None of the values below was calculated or measured; each is a machine-learned estimate of what the named method would yield. Some random noise has been added.

Estimated work of separation (relaxed, with the impurity staying on whichever surface gives the lower energy) for an interface holding Cr at 2.9 atoms per nm² between copper (111) and molybdenum diboride (10-14) (remark: not checked against measurements) (surrogate r2SCAN): 2.7 J/m².
Question: For osmium (0001)/vanadium monoboride (111) with N at 0.44 monolayer coverage between film and substrate (remark: this method has passed no lab check, and failed one on pairs that react), what is the relaxed separation work (lower of the values for leaving the impurity on the film or on the substrate) in surrogate r²SCAN+rVV10? Answer: about 3.5 J/m².
What does surrogate HSE06 give for the pair stabilization energy (energy saved by combining two neutral defects into a neutral complex) of the nearest-neighbour pair of one Mn atom adsorbed on the sheet and N occupying one Se site in 1L-MoSe2? about 1.5 eV.
For the interfacial work of separation for the iridium (001)/palladium silicide (0001) interface after the addition of an amount of S equivalent to 1/2 ML (remark: this method has passed no lab check, and failed one on pairs that react), the surrogate r²SCAN+rVV10 value is 1.1 J/m².
The predicted association energy (energy released on pairing) for neutral defects for the yttrium–nickel complex (Y_Si–Ni_Si) in diamond cubic silicon (Fd-3m, No. 227), using surrogate HSE06, is 2.0 eV.
The entry for the Pt interstitial trapped by a complex of one vacancy and two C on adjoining lattice sites in diamond cubic Si (remark: all defects neutral) records the surrogate HSE06 stepwise interstitial binding energy as 3.8 eV.
Density functional theory with surrogate r²SCAN+rVV10 puts the work of separation (relaxed separated slabs minus the joined interface, per unit area, with the impurity on its preferred side) for the nickel (111)/tetragonal zirconia-structured zirconia (101) junction incorporating B at 1/4 monolayer coverage (remark: this method failed a lab check: a work of adhesion's change between two substrates) at 1.9 J/m².
Turning to a pair made of an Ag atom occupying a Ge lattice site and an In atom occupying a Si lattice site in zinc-blende GeSi (F-43m, ordered arrangement of the alloy atoms), the surrogate HSE06 complex binding energy (positive if bound) for neutral pair from neutral constituents amounts to 0.3 eV.
What does surrogate HSE06 give for the total binding energy (fully separated minus clustered, neutral charge states throughout) of the vacancy-dopant cluster InAl2V in diamond cubic Si (Fd-3m)? 4.0 eV.
The surrogate HSE06 value of the interstitial binding energy (relative to the existing neutral cluster and a distant neutral interstitial, positive if bound) for an extra Al atom between lattice sites bound to a vacancy with four Be on neighbouring lattice sites in diamond cubic Si (Fd-3m) is about 2.72 eV.
In surrogate r2SCAN, the segregation energy (minimum dopant energy over interface sites minus its energy within the semiconductor) associated with Se substituting for Si at the interface of palladium on silicon (001) (remark: an idealized interface) is -2.45 eV.
According to surrogate HSE06, the binding energy (positive if they attract) (between neutral defects) for a pair made of Sn-site Ti and a Cr interstitial in rutile SnO<sub>2</sub> equals 1.8 eV.
Question: For a substitutional antimony atom adjacent to an interstitial boron atom in diamond-cubic germanium (Fd-3m, cubic), what is the binding energy Eb (energy cost of separating the pair) for neutral defects in surrogate HSE06? Answer: 0.6 eV.
If surrogate r2SCAN is used for an extra Cu atom between lattice sites where platinum meets silicon (110) (remark: an idealized interface), the resulting segregation energy per dopant atom is about -1.84 eV.
At the surrogate r²SCAN+rVV10 level, the impurity-modified work of separation for tungsten (110) in contact with zirconium carbide (110) across an interface containing F impurities at 8.0e14 cm⁻² (remark: this method has passed no lab check, and failed one on pairs that react) is 0.8 J/m².
Evaluating the E_b (positive = bound) for neutral pair from neutral constituents for the Ca(Zn)–P(S) center in cubic ZnS with surrogate HSE06 gives 0.7 eV.
The predicted work of adhesion (energy per area to part the interface into relaxed surfaces, leaving the impurity where the energy is lower) for iron (110) in contact with Al-terminated lithium aluminate (101) across an interface containing S at 12.0 atoms per nm² (remark: not checked against measurements), using surrogate r2SCAN, is 0.03 J/m².
Surrogate HSE06 binding energy (positive if they attract) (between neutral defects) for a defect pair of Sc in an interstitial position and substitutional N on the O site in baddeleyite (ZrO$_{2}$): 4.4 eV.
